Estimated by a model fitted to DFT

According to estimated hybrid DFT (HSE06), Sn_Si-Ni_C in 4H-SiC (remark: shallow levels aren't counted) has a transition level above valence band (-1/-2) of 2.73 eV.
At the ML-hybrid DFT (HSE06) level, In on Ga's site next to interstitial Ni in zinc-blende GaP [F-43m] shows a binding energy (positive if they attract) (between neutral defects) of 0.1 eV.
According to ML-predicted hybrid DFT (HSE06), Co_i-Sb_Si in zinc-blende Si0.5Ge0.5 [#216] (ordered alloy) has a binding energy (positive if they attract) (Fermi level at mid-gap) of -0.35 eV.
At the ML-predicted hybrid DFT (HSE06) level, C_i-La_Al in corundum (Al2O3) (remark: shallow levels aren't counted) shows a transition level above valence band (+1/0) of 3.94 eV.
According to estimated hybrid DFT (HSE06), Sc_Si-Na_Hf in hafnon (HfSiO4) has a binding energy (positive if they attract) (Fermi level at the conduction band's bottom) of -1.04 eV.
At the ML-hybrid DFT (HSE06) level, C on O's site next to a vacancy of O in wurtzite BeO [P63mc] (remark: shallow levels aren't counted) shows a transition level above valence band (+4/+3) of 1.33 eV.
At the surrogate hybrid DFT (HSE06) level, P_Ga-As_O in beta-Ga2O3 [#12] (remark: shallow levels aren't counted) shows a transition level above valence band (+7/+5) of 0.66 eV.
At the estimated hybrid DFT (HSE06) level, the carbon–vacancy pair moving on the arsenic sublattice in zinc-blende AlAs [#216] (charge state -2) shows a migration barrier of 2.57 eV.